Estimates, from a fitted model

Cd3Mg3P8Sn3 has an ML-estimated thermal conductivity λ that is 0.67 W/mK.
Cu4Ga5 | ML-estimated thermal conductivity k | 21.3 W/(m K)